| Crystal | Space group | Theory | Remark | Result |
|---|---|---|---|---|
| Ba7Fr14K2Sn8Te31 | P2_1/c, No. 14 | ML-r2SCAN+rVV10 | - | effective mass of electrons 0.79 m_e |
| amorphous Ge25Sb28W27Si20 | - | ML-r2SCAN+rVV10 | a learned potential made the glass | formation energy per atom (E_form) 0.23 eV/atom |
| STe2Zn3 | P31m, No. 157 | ML-r2SCAN meta-GGA | - | formation energy per atom -0.65 eV/atom |
| MoN5Nb3Ti6 | P2_1/m, No. 11 | ML-r2SCAN meta-GGA | - | bulk modulus 234 GPa |